Crystal & Symmetry & System & Theory & Remark & Result \\
\hline
TlYIn2I6 & R3, rhombohedral & yttrium antisite on the thallium site (YTl) & ML-r2SCAN+rVV10 with HSE06 band edges & further charges may be stable & transition level above valence band (0/-1) 2.38 eV \\
hexagonal C (0001)/rhombohedral InF3 (0001) interface & - & - & ML-r2SCAN+rVV10 with HSE06 band edges & this method failed a lab check & electron barrier 0.29 eV \\
AgHfF7 & Pba2, orthorhombic & vacancy-mediated fluorine self-diffusion, ion charge: -1, path: the easiest & ML-HSE06 on a learned potential's paths & - & migration barrier 0.56 eV \\
stack of two MgTl2Se4 monolayers & - & - & ML-r2SCAN+rVV10 & this method failed a lab check & work of separation 0.275 J/m² \\
Sc2B3N5 & P21/c & - & ML-DFT-r2SCAN & - & bulk modulus 196 GPa \\
Rb2VBr6 & Immm & - & ML-r2SCAN+U+rVV10 & - & formation energy -1.36 eV/atom \\
Ba4Zn3Ni3O10(114) surface & P-4m2, tetragonal & - & ML-r2SCAN+U+rVV10 & - & ionization energy 4.02 eV \\
RbSn3As3 & Pnma, orthorhombic & promethium substituting for arsenic (PmAs) & ML-r2SCAN with HSE06 band edges & further charges may be stable; 4f levels left out & transition level above valence band (+1/0) 0.24 eV \\
melt-quenched amorphous C0.86H0.09Ge0.05 (mass density 2.998 g cm⁻³) & - & - & ML-r2SCAN+rVV10 & a learned potential made the glass & formation energy 0.56 eV/atom \\
CoZr8 & I4/mmm & - & ML-r2SCAN+rVV10 & - & predicted band gap 0.00 eV \\
YScO3/BaHf0.25Ge0.75O3 on K0.5Na0.5TaO3(001) & - & - & an ML model of a dielectric-dependent hybrid + spin-orbit coupling & this method failed a lab check & electron barrier from the first layer into the second -3.10 eV \\
fcc Ag (110)/cubic RbCl (100) interface & - & - & ML-r2SCAN+rVV10 with HSE06 band edges & this method failed a lab check & electron barrier 2.20 eV \\
In0.125Ga0.875As0.125Sb0.875/MgSe1−xTex (x = 0.3125) interface, pseudomorphic on InP(110) & - & - & ML-HSE06 + spin-orbit coupling & this method failed a lab check & hole barrier from the first layer into the second 1.95 eV \\
melt-quenched amorphous Bi26Se28Te46 & - & - & ML-r2SCAN with HSE06's shift & a learned potential made the glass; this method failed a lab check & predicted Tauc gap 0.88 eV \\
orthorhombic Pb2OClF (010)/spinel MgSc2S4 (110) & - & - & ML-r2SCAN+rVV10 & this method failed a lab check & work of separation 0.55 J/m² \\
melt-quenched amorphous Ga13Nb37Se33Si17 & - & - & ML-r2SCAN with HSE06's shift & a learned potential made the glass; this method failed a lab check & predicted Tauc gap 2.10 eV \\
melt-quenched amorphous Si0.9Ti0.07Sc0.03OxNy (N/(N+O) = 0.12) & - & - & ML-DFT-r2SCAN & a learned potential made the glass & formation energy -2.68 eV/atom \\
wurtz-stannite Ag2CdSiS4 & - & carbon substituting for sulfur (CS) & ML-r2SCAN with HSE06 band edges & further charges may be stable & transition level above valence band (0/-1) 1.07 eV \\
tetragonal Zr2Ni (101)/rock-salt LiI (100) interface & - & - & ML-r2SCAN+rVV10 with HSE06 band edges & this method failed a lab check & electron barrier 1.81 eV \\
BaTiO3/NaSbO3 interface, pseudomorphic on LaAlO3(001) & - & - & an ML model of a dielectric-dependent hybrid + spin-orbit coupling & this method failed a lab check & electron barrier from the first layer into the second -0.58 eV \\
Sr5Tl3(101) surface & I4/mcm, tetragonal & - & ML-DFT-r2SCAN & - & surface energy 0.51 J/m2 \\
Ca3Zn3Te2O12 & Ia-3d, cubic & - & ML-DFT-r2SCAN & without LO-TO splitting & highest zone-center phonon frequency 747 cm-1 \\
amorphous SiO2/HfO2 with an oxide layer of 75% Nb and 25% Zr & - & - & ML-DFT-r2SCAN & a learned potential made the glass; this method failed a lab check; the HfO2 is largely crystalline & threshold shift -0.163 V \\
melt-quenched amorphous Sn0.58Ga0.23In0.14Zr0.05O1.815 & - & - & ML-DFT-r2SCAN & a learned potential made the glass & static dielectric constant 14.6 \\